# Approximate values from a learned model for materials that may not exist (not calculations)

ML-r2SCAN gives Cu2Ir (Cmce) a mass density of 13.9 g/cm^3.